| formula | theory | remark | static dielectric constant |
|---|---|---|---|
| amorphous In54Zn23Ga23 oxide | ML-r²SCAN | a learned potential made the glass | 14.6 |
| amorphous Si0.609C0.391:H (31 at.% H, ρ = 1.954 g/cm³) | ML-r²SCAN | a learned potential made the glass | 7.8 |